compound & functional & remark & result \\
\hline
cubic magnesium ditelluride (110) on top of cubic SiGe(110) & ML-r2SCAN+rVV10 with HSE06 band edges & - & valence band offset ΔE$_{v}$ (positive if lower in SiGe) -0.80 eV \\
rhombohedral barium hexafluorostannate (10$\bar{1}$0) on top of cubic indium phosphide (100) & ML-r2SCAN+rVV10 with HSE06 band edges & - & valence band offset ΔE$_{v}$ (positive if lower in InP) -6.11 eV \\
cubic calcium oxide (100) on top of orthorhombic rubidium tetrachlorozincate (001) & ML-r2SCAN+rVV10 with HSE06 band edges & - & valence band offset ΔE$_{v}$ (positive if lower in Rb$_{2}$ZnCl$_{4}$) 2.37 eV \\
I4/mmm Ca2ZnN2(001) on I-42d AgAlTe2(101) & ML-r2SCAN+rVV10 with HSE06 band edges & - & valence band offset ΔE$_{v}$ (positive if lower in AgAlTe$_{2}$) 0.81 eV \\
tetragonal terbium oxytelluride (103) on top of cubic copper(I) iodide (100) & ML-r2SCAN+rVV10 with HSE06 band edges & 4f levels left out & valence band offset ΔE$_{v}$ (positive if lower in CuI) 0.06 eV \\
fluorite-type radium fluoride (111) on top of tetragonal tin dioxide (110), lattice match 3 & ML-r2SCAN+rVV10 with HSE06 band edges & - & valence band offset ΔE$_{v}$ (positive if lower in SnO$_{2}$) -1.62 eV \\
β-BaO$_{2}$H$_{2}$(001) on top of hexagonal tungsten diselenide (0001), lattice match 2 & ML-r2SCAN+rVV10 with HSE06 band edges & - & valence band offset ΔE$_{v}$ (positive if lower in WSe$_{2}$) -0.88 eV \\
orthorhombic silver metasilicate (010) on top of orthorhombic LiC(101) & ML-r2SCAN+rVV10 with HSE06 band edges & - & valence band offset ΔE$_{v}$ (positive if lower in LiC) 1.31 eV \\
cubic rubidium iodide (100) on top of monoclinic zinc metasilicate (100) & ML-r2SCAN+rVV10 with HSE06 band edges & - & valence band offset ΔE$_{v}$ (positive if lower in ZnSiO$_{3}$) 1.17 eV \\
cubic barium fluoride (110) on top of cubic aluminum arsenide (110) & ML-r2SCAN+rVV10 with HSE06 band edges & - & valence band offset ΔE$_{v}$ (positive if lower in AlAs) -5.46 eV \\
cubic germanium(110) on top of tetragonal Cu$_{2}$HgGeS$_{4}$(001) & ML-r2SCAN+rVV10 with HSE06 band edges & - & valence band offset ΔE$_{v}$ (positive if lower in Cu$_{2}$HgGeS$_{4}$) 0.65 eV \\
monoclinic beryllium diphosphide (11$\bar{1}$) on top of silica(001) (I$\bar{4}$2d) & ML-r2SCAN+rVV10 with HSE06 band edges & - & valence band offset ΔE$_{v}$ (positive if lower in SiO$_{2}$) 4.03 eV \\
PbFCl-type barium hydride bromide (001) on top of orthorhombic Ba$_{5}$Sb$_{4}$(100) & ML-r2SCAN+rVV10 with HSE06 band edges & - & valence band offset ΔE$_{v}$ (positive if lower in Ba$_{5}$Sb$_{4}$) -2.34 eV \\
orthorhombic potassium niobate (010) on top of tetragonal lanthanum oxyfluoride (001) & ML-r2SCAN+rVV10 with HSE06 band edges & - & valence band offset ΔE$_{v}$ (positive if lower in LaOF) -0.70 eV \\
tetragonal xenon difluoride (101) on top of cubic silicon(110), lattice match 3 & ML-r2SCAN+rVV10 with HSE06 band edges & - & valence band offset ΔE$_{v}$ (positive if lower in Si) -1.66 eV \\
tetragonal Si$_{3}$Ge(112) [diamond structure (110)] on top of cubic potassium magnesium fluoride (110), lattice match 2 & ML-r2SCAN+rVV10 with HSE06 band edges & - & valence band offset ΔE$_{v}$ (positive if lower in KMgF$_{3}$) 6.75 eV \\
rhombohedral Bi$_{4}$Te$_{3}$(10$\bar{1}$1) on top of hexagonal aluminum nitride (0001)A & ML-r2SCAN+rVV10 with HSE06 band edges & - & valence band offset ΔE$_{v}$ (positive if lower in AlN) 2.89 eV \\
cubic xenon(100) on top of orthorhombic potassium peroxide (110) & ML-r2SCAN+rVV10 with HSE06 band edges & - & valence band offset ΔE$_{v}$ (positive if lower in KO) -4.11 eV \\
cubic cadmium sulfide (111)B on top of cubic silicon(111), lattice match 4 & ML-r2SCAN+rVV10 with HSE06 band edges & - & valence band offset ΔE$_{v}$ (positive if lower in Si) -1.23 eV \\
P-3m1 CaI2(0001) on Fd-3m MgAl2O4(111) & ML-r2SCAN+rVV10 with HSE06 band edges & - & valence band offset ΔE$_{v}$ (positive if lower in MgAl$_{2}$O$_{4}$) -1.43 eV \\
cubic beryllium sulfide (111)B on top of chalcopyrite silver aluminum telluride (101) & ML-r2SCAN+rVV10 with HSE06 band edges & - & valence band offset ΔE$_{v}$ (positive if lower in AgAlTe$_{2}$) -1.33 eV \\
trigonal lanthanum oxyselenide (01$\bar{1}$1) on top of tetragonal hafnium oxide (001) & ML-r2SCAN+rVV10 with HSE06 band edges & - & valence band offset ΔE$_{v}$ (positive if lower in HfO$_{2}$) 2.78 eV \\
Cmcm Sr2Ta2O7(010) on P63/mmc MoTe2(0001) & ML-r2SCAN+rVV10 with HSE06 band edges & - & valence band offset ΔE$_{v}$ (positive if lower in MoTe$_{2}$) -2.30 eV \\
tetragonal HgCdTe$_{2}$(100) [zincblende (110)] on top of hexagonal zinc oxide (10$\bar{1}$0) & ML-r2SCAN+rVV10 with HSE06 band edges & - & valence band offset ΔE$_{v}$ (positive if lower in ZnO) 1.80 eV \\
Fm-3m Tl2PtCl6(100) on Pca21 ZrO2(100) & ML-r2SCAN+rVV10 with HSE06 band edges & - & valence band offset ΔE$_{v}$ (positive if lower in ZrO$_{2}$) 0.97 eV \\
cubic silver bromide (110) on top of cubic barium stannate (110) & ML-r2SCAN+rVV10 with HSE06 band edges & - & valence band offset ΔE$_{v}$ (positive if lower in BaSnO$_{3}$) 1.30 eV \\
hexagonal cadmium selenide (10$\bar{1}$0) on top of A-type terbium(III) oxide (01$\bar{1}$1) & ML-r2SCAN+rVV10 with HSE06 band edges & 4f levels left out & valence band offset ΔE$_{v}$ (positive if lower in Tb$_{2}$O$_{3}$) 1.28 eV \\
Cmcm BaPdS2(110) on R-3m B(10-11) & ML-r2SCAN+rVV10 with HSE06 band edges & - & valence band offset ΔE$_{v}$ (positive if lower in B) -0.80 eV \\
Fdd2 Sr3P4(110) on Cmcm Sr2Ta2O7(010) & ML-r2SCAN+rVV10 with HSE06 band edges & - & valence band offset ΔE$_{v}$ (positive if lower in Sr$_{2}$Ta$_{2}$O$_{7}$) 3.57 eV \\
orthorhombic rhodium(III) sulfide (100) on top of cubic copper niobium sulfide (110), lattice match 2 & ML-r2SCAN+rVV10 with HSE06 band edges & - & valence band offset ΔE$_{v}$ (positive if lower in Cu$_{3}$NbS$_{4}$) 0.47 eV \\
R-3c In5Cl9(10-11) on P-421m BaS3(100) & ML-r2SCAN+rVV10 with HSE06 band edges & - & valence band offset ΔE$_{v}$ (positive if lower in BaS$_{3}$) -1.32 eV \\
orthorhombic SrGd$_{2}$O$_{4}$(001) on top of tetragonal strontium disulfide (001) & ML-r2SCAN+rVV10 with HSE06 band edges & 4f levels left out & valence band offset ΔE$_{v}$ (positive if lower in SrS$_{2}$) -1.65 eV \\